The numbers that follow are not calculations or measurements: all are machine-learned estimates of what the specified method would give. Some random noise has been added.

Our ML-estimated r2SCAN+rVV10 estimate of the relaxed work of adhesion for the Mo(110)/rhombohedral perovskite-type LaAlO3(10-14) boundary decorated with 11.1 atoms/nm² of S (remark: this method failed a lab check: a work of adhesion's change between two substrates) is about 0.64 J/m2.
Next is Ni(111) deposited over 2/3 ML of C on Hf-ended orthorhombic perovskite-type SrHfO3(010) (remark: not checked against measurements), where ML-estimated r2SCAN puts the relaxed work of adhesion at 0.45 J/m2.
Method: ML-estimated HSE06; property: total cluster binding energy; structure: a single ZnN2V defect in germanium (remark: all defects neutral); value: about 3.90 eV.
As for a layer of Sn(100) on a substrate of corundum-type Al2O3(0001) with B at 3/4 monolayer coverage sandwiched between them (remark: not checked against measurements), the relaxed interfacial work of separation with ML-estimated r2SCAN comes out at about 0.69 J/m2.
The short answer is that the ML-estimated r2SCAN interfacial work of separation for the Ba(110)/MgSiN2(100) (β-NaFeO2 structure) stack with 13.5 atoms/nm² of P between the layers (remark: not checked against measurements) is 1.03 J/m2.
The ML-estimated r2SCAN result for the work of adhesion (energy per area to part the interface into relaxed surfaces, leaving the impurity where the energy is lower) of the Bi(0001)/N-ended TaN(10-12) (tungsten carbide structure) boundary decorated with 11.7 Zr atoms per square nanometre (remark: not checked against measurements) is 1.8 J/m2.
[ML-estimated r2SCAN+rVV10] The interfacial work of separation (both surfaces relaxed, impurity retained by the one that binds it more strongly) for the Ru(0001)/OsO2(110) (rutile structure) boundary decorated with 0.30 ML of H (remark: this method has passed no lab check, and failed one on pairs that react) is about 1.68 J/m2.
The work of separation for the Au(001)/C-ended WC(0001) (tungsten carbide structure) interface after the addition of 6.8 atoms of Si per square nanometre (remark: this method has passed no lab check, and failed one on pairs that react), according to ML-estimated r2SCAN+rVV10, is 1.77 J/m².
ML-estimated r2SCAN puts the work of separation (relaxed separated slabs minus the joined interface, per unit area, with the impurity on its preferred side) for NiAl(110) on baddeleyite-type HfO2(111) with 8.9 atoms of N per square nanometre between them (remark: not checked against measurements) at 1.56 J/m2.
For the Se_Ge substitutional defect at the plane of contact between LaGe and Ge(001) (remark: an idealized interface), ML-estimated r2SCAN gives the segregation energy (negative when the best interface site is more stable than a site inside the semiconductor) as -2.87 eV.
ML-estimated HSE06 predicts the neutral binding energy (referenced to the two isolated neutral defects, positive if pairing is favoured) for Re at a site normally held by Si with the Ta-on-Si substitution as its nearest neighbour in SiGe (F-43m) to be about 1.8 eV.
The ML-estimated HSE06 prediction for the defect-defect binding energy of the 1NN complex of the Re_Si substitutional defect with C at an interstitial site in SiGe (F-43m) (remark: all defects neutral) is 2.1 eV.
The ML-estimated HSE06 number for the defect binding energy (pair and separate parts all uncharged, positive means bound) of the 1NN complex of one Pd atom in an interstitial position with Pd substituting for Zn in ZnSe (F-43m) is 1.3 eV.
If you need the segregation energy (dopant energy at the best interface site minus that inside the semiconductor) for the amorphous Ta0.7Ga0.3O2.2/Si(001) heterointerface hosting a single Cr interstitial (remark: an idealized interface; a learned potential made the glass), ML-estimated r2SCAN gives -0.3 eV.
